Mg1 Nd2 O6 Pt1 [P21/c], (011)-oriented surface by ML-RPBE → adsorption energy of H by RPBE -0.36 eV
Ca3Ir4Ga7 [C2/m], (11-1) surface by ML-r²SCAN → surface energy 1.11 J/m²
Nb4 Sn3 [I-43d] by ML-r²SCAN → estimated band gap 0.00 eV
Co1 Fe3 Ge4 [R3] by ML-r²SCAN → energy of formation 0.08 eV per atom
Ca2 Hf9 O24 Sr4 [P-1] by ML-r²SCAN → bulk modulus 147 GPa
Ga3 Ir1 Ni2 Zr3 [P-62m] by ML-r²SCAN → estimated band gap 0.00 eV
C24H32HfN4O6 [P-1] by ML-r²SCAN+rVV10 → estimated band gap 3.01 eV
2L-CuC2S2O6F6 by ML-r²SCAN+rVV10 (remark: this method failed a lab check) → work of separation 0.162 J/m²
zinc metasilicate (ZnSiO3) [C2/c], N(O), optimal growth conditions for forming the defect by ML-r²SCAN with HSE06 band edges (remark: further charges may be stable) → formation energy with Fermi level in mid gap 2.18 eV
Br1 F1 Rb2 Se2 Sn1 [C2/c] by ML-HSE → estimated band gap 2.89 eV
Ag2 Pt9 Zn1 [Pmma] by ML-r²SCAN → resistivity at 300 K 17.6 μΩ cm
Al1 F1 N2 O6 [Pmn21], (120)-oriented surface by ML-r²SCAN+rVV10 → surface energy 0.25 J/m²
melt-quenched amorphous Hf0.37Ga0.25Ti0.24Y0.14Ox by ML-r²SCAN+rVV10 (remark: a learned potential made the glass) → density 6.64 g/cm³
In12RhCu6 [R-3], (32-51) surface by ML-r²SCAN → work function 4.17 eV
LiH2PO3 [Pna21] by ML-r²SCAN → energy of formation -1.74 eV per atom
CuPd(110) on ZnF2(100) (rutile structure) by ML-r²SCAN+rVV10 with HSE06 band edges → electron barrier 1.66 eV
melt-quenched amorphous Ge0.55Mg0.45Ox by an ML model of a learned potential → density 3.46 g/cm³
FeRu [Pm-3m], (110) surface by ML-r²SCAN → adsorption energy of O by r2SCAN -0.80 eV
chalcopyrite GaSb0.5As0.5, Mg(Ga) by ML-HSE (remark: further charges may be stable) → transition level above valence band (0/-1) 0.01 eV
Al2 C6 Mg1 Si4 [P-3m1] by ML-r²SCAN → static permittivity 14.2
Gd1 O4 Pa1 [I41/amd], temperature: 300 by ML-r²SCAN → mean lattice thermal conductivity with one isotope of each element at 300 K by the Boltzmann equation in r2SCAN 9.0 W/(m K)
Cu4 Sr1 Zn8 [I4/mmm], (101)-oriented surface by an ML model of the study of adsorption in HSE06 (starting from r²SCAN's structures) → adsorption energy of H by HSE06 -0.25 eV
K1 Mo4 S8 [Imm2] by ML-r²SCAN+rVV10 → shear modulus 22.1 GPa
O6 S7 Th2 Tl2 Zn6 [P-4m2], V(O)[0], O-rich regime by ML-r²SCAN → defect formation energy 3.47 eV